{"compound": "Rb6BaCl8", "space_group": "R-3", "method": "ML-r2SCAN + SOC", "conduction spin splitting coefficient α [eV Å]": 0.0000}
{"compound": "Lu2WO6(001)/MnTiO3(10-14)", "method": "ML-r2SCAN+rVV10 with HSE06 band edges", "conduction offset (film less substrate) [eV]": -0.26}